Surrogate-model predictions

| crystal | symmetry | system | theory | remark | (3−/−) thermodynamic transition level above the valence band edge [eV] |
|---|---|---|---|---|---|
| monoclinic HfO2 | P2_1/c | complex formed by a sodium atom occupying a hafnium lattice site and a silicon atom occupying a hafnium lattice site | surrogate HSE06 | shallow levels aren't counted | 1.86 |